Machine-learning estimates, not calculations

## quartz (SiO2) (P3221), P on O's site next to S on O's site
ML-HSE06 results
binding energy (positive if they attract) (P_O(+1) + S_O(+1) → P_O–S_O(+2)): 1.25 eV

## theta-Al2O3, Ba_Al-Nb_Al complex
estimated HSE06 results
remark: shallow levels aren't counted
ε(+2/+1) above the valence band maximum: 0.73 eV

## bulk 2H-WSe2, C on W's site next to interstitial Cu
ML-estimated HSE06 results
neutral binding energy: 1.59 eV

## BAs (F-43m), Ba on the B site paired with a B vacancy in charge state +2, zinc-blende
ML-HSE06 results
rate-limiting migration barrier: 4.05 eV

## diamond, nearest-neighbour configuration of Mg on the C sublattice and Au occupying one C site
surrogate HSE06 results
remark: shallow levels aren't counted
ε(-1/-2) − E_V: 3.77 eV

## CuAu-type InGaAs2, Sn-on-Ga substitution adjacent to C substituting for Ga, an ordered alloy
ML-predicted HSE06 results
binding energy for E_F pinned at mid-gap: -0.2 eV

## cubic ZnTe, Si atom occupying a Zn site next to a missing Te atom
surrogate HSE06 results
remark: shallow levels aren't counted
0/-1 ionization level above the VBM: 2.11 eV

## Si2N2O (Cmc21), Al on the Si sublattice paired with Cu on the Si sublattice at nearest-neighbour distance
ML-predicted HSE06 results
binding energy of the complex formed via Al_Si(-1) + Cu_Si(-2) → Al_Si–Cu_Si(-3): -1.05 eV